- Ca1 In4 Sc3 in P4/mmm: ML-r2SCAN resistivity times mean free path along worst axis 23.9 ×10⁻¹⁶ Ω m²
- Ac1 Ca7 Cu4 Fe2 Pt4 in Amm2: ML-r2SCAN resistivity times mean free path along worst axis 49.9 ×10⁻¹⁶ Ω m²
- HfCr2Cu3N9 in P-1: ML-r2SCAN resistivity times mean free path along worst axis 188 ×10⁻¹⁶ Ω m²
- Ir1 La3 P5 in R$\bar{3}$: ML-r2SCAN resistivity times mean free path along worst axis 71 ×10⁻¹⁶ Ω m²